Surrogate-model predictions

compound	theory	remark	W_sep [J/m²]
NbAu2(10-10) [P6/mmm]/BaMoO4(101) [I4_1/a] interface	ML-r²SCAN+rVV10	this method failed a lab check: work of separation	1.44
Pt2Si3(0001) [P6_3/mmc]/As(0001) [R-3m] interface	ML-r²SCAN+rVV10	-	1.71